About these data: all values are estimated by a machine-learned model of the named method and are neither calculated nor measured. Some random noise has been added.

ML-estimated r²SCAN relaxed film-substrate work of separation for W(110)/N-terminated TaN(10-12) (tungsten carbide structure) with N impurities at 1.1e15 cm⁻² between film and substrate (remark: not checked against measurements): about 1.4 J m-2.
Evaluating the dopant segregation energy for an interstitial Li atom at the a-CaO/Si(001) interface (remark: an idealized interface; a learned potential made the glass) with ML-estimated r²SCAN gives -1.2 eV.
If ML-estimated HSE06 is used for 1L-WSe2 containing Al on the W sublattice and one Cr atom adsorbed on the sheet as nearest neighbours, the resulting binding energy (energy released when two neutral defects form a neutral pair) is 3.1 eV.
In this work, the Eb (neutral pair from neutral constituents, energy released on pairing) for the La_Ge–Nb_i complex in Ge at the ML-estimated HSE06 level is 2.1 eV.
Based on ML-estimated r²SCAN, the interfacial work of separation (both surfaces relaxed, impurity retained by the one that binds it more strongly) for Pt(111) deposited over O at a dose of 7.0e14 cm^-2 on SiO2(001) (α-cristobalite structure) (remark: not checked against measurements) is estimated at 1.21 J m-2.
As for Zn on C's site next to interstitial Cu in C (Fd-3m), the E$_{bind}$ for neutral defects (> 0 is attractive) with ML-estimated HSE06 comes out at 5.57 eV.
Our ML-estimated r²SCAN estimate of the interfacial segregation energy (energy at the preferred interface site, taking the semiconductor interior as zero) for Ag at an interstitial site at the interface that SiGe(001) forms with Tm (remark: an idealized interface) is -2.1 eV.
The ML-estimated r²SCAN value of the bulk-to-interface transfer energy (dopant energy at the best interface site minus that in the semiconductor) for one F atom in an interstitial position located at the SiGe(001)/HfMo2 boundary (remark: an idealized interface) is -1.27 eV.
Note on Sc in an interstitial position neighboring Na in an interstitial position in zinc-blende GaP (#216): binding energy (positive if they attract) (between neutral defects) with ML-estimated HSE06 is 0.9 eV.
For the pairing energy (> 0 is attractive) for neutral pair from neutral constituents for a zinc interstitial defect adjacent to tungsten at the gallium position in wurtzite gallium nitride (P63mc), the ML-estimated HSE06 value is about -0.31 eV.
The binding energy of the complex for neutral defects (isolated defects minus complex) obtained with ML-estimated HSE06 for the complex formed by Pd in an interstitial position and S in an interstitial position in zinc-blende Si₀.₅Ge₀.₅ (F4̄3m, alloy in an ordered configuration) is about 0.7 eV.
